ML-r2SCAN predicts that the (001) surface of Gd3BO6 [Cmc21] has a surface energy of 1.2 J/m².
ML-r2SCAN with HSE06 band edges gives the fluorine self-interstitial in monoclinic AlInF4 [C2/c] (in the growth that favours it most) (remark: further charges may be stable) a formation energy with Fermi level in mid gap of 0.6 eV.
ML-r2SCAN+rVV10 predicts that Cs7U3TlS12 [P1] has a bulk modulus of 22 GPa.
ML-r2SCAN gives FrCuF3 [Pm-3m] a mean electron effective mass of 1.7 electron masses.
ML-r2SCAN+rVV10 with HSE06 band edges predicts that P-3m1 TiTe2(0001) on F-43m GaP(111)B (remark: this method failed a lab check) has an electron barrier of 2.1 eV.
ML-r2SCAN predicts that orthorhombic W5Mo6Al [Immm] has a shear modulus of 129 GPa.
ML-r2SCAN gives trigonal CaNi2F6 (0001) [P-31m] an ionization potential of 6.5 eV.
ML-r2SCAN gives crystalline NbTaC2 deposited on a-Al2O3, with 7 interfacial O atoms per nm² (remark: a learned potential made the glass) a unrelaxed work of separation of 1.7 J/m².
ML-HSE06 gives monoclinic SrZnNiO3 [P2_1/m] an electronic permittivity of 3.9.
ML-r2SCAN predicts that crystalline NbVC2 deposited on a-Al2O3, with 4.5 interfacial O atoms per nm² (remark: a learned potential made the glass) has a unrelaxed work of separation of 2.3 J/m².
ML-r2SCAN predicts that triclinic Sr2Sc5TlCuS13 [P-1] has a formation energy of -1.7 eV per atom.
ML-r2SCAN+rVV10 predicts that monoclinic C21H15BrO [Cc] has a bulk modulus of 11 GPa.
ML-r2SCAN+rVV10 on a learned potential's paths predicts that Pb migration by the interstitial mechanism in PbZnSe2 [P-4m2] (charge: 2, path: the easiest) has a migration barrier of 0.3 eV.
ML-r2SCAN+rVV10 predicts that chalcopyrite AgAlTe2(101)/tetragonal CuGaS2(110), coincidence cell 2 (remark: this method failed a lab check) has a work of separation of 0.5 J/m².
ML-r2SCAN predicts that Re7P16Ir3W2 [P-31c] has a plasma frequency of 1.9 eV.
ML-r2SCAN predicts that tetragonal Fe5Al3B2 (100) [P4/mbm] has a work function of 4.3 eV.
ML-r2SCAN with HSE06 band edges gives a tantalum monovacancy in rhombohedral H2TaNbO6 [R3] (in the growth that favours it most) (remark: further charges may be stable) a formation energy with Fermi level in mid gap of 6.0 eV.
ML-r2SCAN+rVV10 with HSE06 band edges predicts that orthorhombic ScAlN2(010) [wurtzite (10-10)] on a ferroelectric orthorhombic ZrO2(100) substrate has a valence offset (film less substrate) of 2.2 eV.
ML-r2SCAN+rVV10 predicts that orthorhombic LaBi2 [Pnnm] has a bulk modulus of 52 GPa.
ML-r2SCAN gives orthorhombic U2BiS [Immm] a plasma frequency of 2.2 eV.
ML-HSE06 predicts that cubic MgPdF6 [Fm-3m] has an electronic permittivity of 2.4.
ML-r2SCAN predicts that rhombohedral Sr4CuSi4Ir (01-12) [R3m] has a work function of 2.8 eV.
ML-HSE06 gives the (0001) surface of Pr14Mg16SbS36 [R3m] (from the bulk band edges) (remark: 4f levels left out) an ionization potential of 4.8 eV.
ML-HSE06 predicts that monoclinic Li4MgGe2O7 [Cc] has a predicted band gap of 5.6 eV.
ML-r2SCAN predicts that rhombohedral CaRh4Zn2Al [R-3m] has a bulk modulus of 138 GPa.
ML-r2SCAN+rVV10 predicts that Bi4MnTe6S [P-3m1] (remark: without LO-TO splitting) has a highest zone-center phonon frequency of 204 cm⁻¹.
ML-r2SCAN+rVV10 with HSE06 band edges gives S on Sb's site in BaAlSbS [R3m] (in the growth that favours it most) (remark: further charges may be stable) a formation energy with Fermi level in mid gap of 0.9 eV.
ML-HSE06 predicts that Ca2Ta2O7 [C2/m] has a predicted band gap of 6.4 eV.
ML-HSE06 predicts that orthorhombic V2O3F [Imma] has an electronic permittivity of 5.5.
ML-r2SCAN predicts that hexagonal SmZnSn [P-62m] has a resistivity at 300 K of 54 μΩ cm.
an ML model of a dielectric-dependent hybrid+SOC gives the junction between CaSnO3 and NaTa0.5Sb0.5O3, pseudomorphic on NaSbO3(001) (remark: this method failed a lab check) a hole barrier from the first layer into the second of 0.1 eV.
ML-r2SCAN+rVV10 with HSE06 band edges gives Fd-3m LaNi2(110) on R-3 ZnPdF6(01-12) (remark: this method failed a lab check) an electron barrier of 0.6 eV.